Values estimated by a neural network for possibly hypothetical materials (not calculations).

Formula, Symmetry, Method, Remark, Estimated bandgap energy [eV]
Na3Mg4Al3GaAgS12, C2/c, ML-hybrid DFT (HSE06), -, 3.28
SrWON2, Amm2, ML-evGW0, -, 1.62
Cs3FeF6, Fm-3m, ML-hybrid DFT (HSE06), -, 5.26
Ba2TlAs2F, I-42d, ML-hybrid DFT (HSE06), -, 0.81
YO(BrO3), Pcca, ML-hybrid DFT (HSE06), -, 5.01
NbS3, P2_1/c, ML-HSE06 with spin-orbit coupling, -, 0.95
Zn3HfSn2N6, Pmc2_1, ML-hybrid DFT (HSE06), -, 1.99
KLiSnAs2, C2/m, ML-GW (G₀W₀@r2SCAN), -, 0.91
Ba3Nb4Cd3P8O36, C2/c, ML-hybrid DFT (HSE06), -, 4.68
Tb3CuSiSe7, P-4m2, ML-hybrid DFT (HSE06), 4f levels left out, 2.23
CoC2O4·2H2O, C2/c, ML-hybrid DFT (HSE06), -, 4.02
Cd2SnHgTe2S2, I-4, ML-hybrid DFT (HSE06), -, 0.70
LaAsSi2O6, C2/c, ML-hybrid DFT (HSE06), -, 5.04
Cr3Si2AsSe4, Cm, ML-hybrid DFT (HSE06), -, 0.05
Na2MgSnS4, I-4, ML-hybrid DFT (HSE06), -, 3.57
KNaSnO3, Cmcm, ML-DD-r2SCANH with spin-orbit coupling, -, 5.60